These calculated values have been blurred a little, so none is exact

Within approximate r2SCAN, migration of the P_As–V_As pair in zinc-blende AsB (F-43m) (q=-1, unpaired electrons: 2) (remark: In r2SCAN the search met a form with two or more host atoms on other elements' sites, 4.1 eV under the path's top) is found to have a 3D migration barrier of 6.39 eV.
Within approximate HSE06, the hydrogen interstitial complexed with lithium replacing magnesium in periclase (MgO) is found to have a pairing energy for Li_Mg′ + H_i• ⇌ (Li_Mg–H_i)× (positive means attraction) of 1.42 eV.
Within approximate HSE06, magnesium replacing zinc complexed with gallium replacing zinc in zincite (OZn) is found to have a pairing energy for Fermi energy at the conduction band edge (positive means attraction) of -0.05 eV.
Within approximate HSE06, Ca on Ga's site next to S on N's site in wurtzite GaN (P63mc) is found to have a pairing energy for neutral pair from neutral constituents (positive means attraction) of 3.41 eV.
Within approximate HSE06, the hydrogen interstitial complexed with the fluorine interstitial in baddeleyite (O2Zr) (remark: F_i–H_i can rearrange into a lower defect; the host may rearrange around F_i(0); F_i can rearrange into a lower defect) is found to have a pairing energy for neutral pair from neutral constituents (positive means attraction) of 4.33 eV.
The oxygen interstitial complexed with the hydrogen interstitial in diamond cubic Si was studied in approximate HSE06, where its (+1/-1) defect level above the top of the valence band equals 0.52 eV.
A germanium monovacancy complexed with boron replacing silicon in zinc-blende GeSi (F-43m) (an ordered alloy) was studied in approximate HSE06 (remark: B_Si–v_Ge(0) can rearrange into a lower defect; B_Si–v_Ge(-1) can rearrange into a lower defect), where its (0/-1) defect level above the top of the valence band equals 0.17 eV.
Oxygen replacing nitrogen complexed with boron replacing aluminum in wurtzite AlN was studied in approximate HSE06, where its pairing energy for B_Al× + O_N′ ⇌ (B_Al–O_N)′ (positive means attraction) equals 1.38 eV.
Palladium diffusing interstitially in zinc-blende GaP (F-43m) (q=0) was studied in approximate HSE06, where its 3D migration barrier equals 0.47 eV.
Ti on Hf's site next to interstitial O in HfO2 (Pca21) was studied in approximate HSE06 (remark: the host may rearrange around O_i(+2)), where its pairing energy for Ti_Hf× + O_i•• ⇌ (Ti_Hf–O_i)•• (positive means attraction) equals 0.83 eV.
Within approximate HSE06, titanium replacing silicon complexed with fluorine replacing carbon in 4H-CSi (P63mc) is found to have a pairing energy for F_C••• + Ti_Si× ⇌ (F_C–Ti_Si)••• (positive means attraction) of 1.2 eV.
Yttrium replacing hafnium in HfO4Zr (Pc) (an ordered alloy) was studied in approximate HSE06, where its (0/-1) defect level above the top of the valence band equals 0.39 eV.
An oxygen monovacancy complexed with fluorine replacing oxygen in theta-Al2O3 was studied in approximate HSE06, where its pairing energy for neutral pair from neutral constituents (positive means attraction) equals 0.56 eV.
Within approximate r2SCAN, hydrogen diffusing interstitially in rhombohedral AlLaO3 (R-3c) (q=+1) is found to have a 3D migration barrier of 0.36 eV.
Within approximate HSE06, a zinc monovacancy complexed with lithium replacing zinc in zinc-blende SeZn (F-43m) (remark: Li_Zn–v_Zn can rearrange into a lower defect; the host may rearrange around v_Zn(+1)) is found to have a pairing energy for Li_Zn′ + V_Zn• ⇌ (Li_Zn–V_Zn)× (positive means attraction) of -0.04 eV.
Within approximate HSE06, an oxygen monovacancy complexed with boron replacing silicon in HfO4Si (I41/amd) is found to have a pairing energy for B_Si′ + V_O• ⇌ (B_Si–V_O)× (positive means attraction) of 1.83 eV.
Within approximate r2SCAN, migration of the Zr_Sc–V_Sc pair in bixbyite O3Sc2 (Ia-3) (q=-2) is found to have a 3D migration barrier of 3.34 eV.
Within approximate HSE06, silicon replacing yttrium complexed with hafnium replacing yttrium in bixbyite O3Y2 is found to have a pairing energy for Hf_Y• + Si_Y•• ⇌ (Hf_Y–Si_Y)••• (positive means attraction) of -0.12 eV.
Within approximate r2SCAN, chlorine diffusing interstitially in tetragonal OSn (P4/nmm) (q=-1) is found to have a migration energy for two-dimensional diffusion in the (0 0 1) plane of 0.24 eV.
Migration of the Cu_Zn–V_Zn pair in zinc-blende SZn (F-43m) (q=-2, unpaired electrons: 1) was studied in approximate r2SCAN, where its 3D migration barrier equals 1.65 eV.
Yttrium replacing germanium in α-quartz GeO2 was studied in approximate HSE06 (remark: Y_Ge can rearrange into a lower defect), where its (0/-1) defect level above the top of the valence band equals 2.1 eV.
A gallium monovacancy complexed with sulfur replacing oxygen in monoclinic Ga2O3 was studied in approximate HSE06 (remark: S_O–v_Ga can rearrange into a lower defect; v_Ga can rearrange into a lower defect), where its pairing energy for S_O× + V_Ga′′′ ⇌ (S_O–V_Ga)′′′ (positive means attraction) equals 0.54 eV.
Gold diffusing interstitially in diamond-cubic C (Fd-3m) (q=-1) was studied in approximate r2SCAN, where its 3D migration barrier equals 7.47 eV.
Within approximate HSE06, migration of the As_Ge–V_Ge pair in diamond-cubic Ge (Fd-3m) (q=-2, unpaired electrons: 1) (remark: At the lowest form or the saddle a carrier is only weakly bound, and spreads over much of the supercell; The program warned of excitonic_instability at the lowest form or on the highest hop, so an electronic state may not be the lowest) is found to have a 3D migration barrier of 0.76 eV.
An oxygen monovacancy complexed with tin replacing indium in GaInO4Zn (P2/m) (an ordered alloy) was studied in approximate HSE06, where its pairing energy for neutral pair from neutral constituents (positive means attraction) equals 0.04 eV.
Within approximate HSE06, germanium replacing silicon complexed with boron replacing silicon in low quartz (O2Si) is found to have a pairing energy for neutral pair from neutral constituents (positive means attraction) of -0.44 eV.
Within approximate r2SCAN, migration of the Zr_Ta–V_Ta pair in WC-type NTa (P-6m2) is found to have a 3D migration barrier of 4.04 eV.
Nitrogen replacing arsenic complexed with boron replacing gallium in zinc-blende AsGa (F-43m) was studied in approximate HSE06, where its pairing energy for neutral pair from neutral constituents (positive means attraction) equals -0.75 eV.
Within approximate HSE06, F on O's site next to a vacancy of O in wurtzite BeO (P63mc) (remark: F_O–v_O(-2) has rearranged away from the named sites) is found to have a (-1/-2) defect level above the top of the valence band of 9.13 eV.
Si on In's site next to Sn on In's site in zinc-blende InP (F-43m) was studied in approximate HSE06, where its pairing energy for Si_In• + Sn_In• ⇌ (Si_In–Sn_In)•• (positive means attraction) equals -0.24 eV.
A nitrogen monovacancy complexed with aluminum replacing silicon in sinoite (N2OSi2) was studied in approximate HSE06 (remark: Al_Si–v_N can rearrange into a lower defect; v_N can rearrange into a lower defect), where its pairing energy for Al_Si′ + V_N′ ⇌ (Al_Si–V_N)′′ (positive means attraction) equals -0.64 eV.
A boron monovacancy complexed with oxygen replacing nitrogen in c-BN was studied in approximate HSE06, where its pairing energy for Fermi energy at the valence band edge (positive means attraction) equals 1.22 eV.